# Properties predicted by machine learning for real and hypothetical materials (not calculations)

With ML-HSE06, we obtain for Te3H5Sb3O8 (space group Cmc21) a predicted band-gap energy of 3.0 eV.
Calculations on ordered In$_7$Te$_{2.25}$S$_{0.75}$As$_5$ (space group C2) with ML-DD-r2SCANH with spin-orbit coupling yield a predicted band-gap energy of 0.7 eV.
With ML-HSE06, we obtain for La$_{Tl}$ in Ga$_3$S$_{17}$Tl$_3$Zn$_9$ (space group Pm) (remark: further charges may be stable) a transition level ε(+/0) measured from the VBM of 1.8 eV.
Calculations on NiO$_{16}$P$_4$V$_3$ (space group Pm) with ML-r2SCAN+U yield a hole effective mass of 6 m_0.
With ML-r2SCAN+rVV10, we obtain for neutral V$_{N}$ in Ce$_3$N$_2$Sb$_2$ (space group C2/m) (N-rich) an energy of formation of 2.7 eV.
Calculations on N-terminated diamond(111) with a Ni$_2$In$_3$ overlayer with ML-r2SCAN yield a γ$_{int}$ of 4.5 J/m².
Calculations on TaPt on amorphous Al2O3 with ML-r2SCAN (remark: a learned potential made the glass) yield a work per unit area to separate the interface without relaxation of 2.4 J/m².
Calculations on Mo$_{As}$ in AsAuO$_4$ (space group C2/c) with ML-HSE06 (remark: further charges may be stable) yield a transition level ε(+/0) measured from the VBM of 2.2 eV.